crystal & space group & system & theory & result \\
\hline
CuHgInTe3 & C2221 & temperature: 300 & ML-r2SCAN+rVV10 & lattice contribution to the thermal conductivity at 300 K (directional average, single isotope per element, r2SCAN + BTE) 1.43 W/m-K \\
LaScTe$_{3}$ & Pnma, orthorhombic & T/K = 300 & ML-r2SCAN meta-GGA & isotope-pure lattice thermal conductivity (LTC) 1.29 W/m-K \\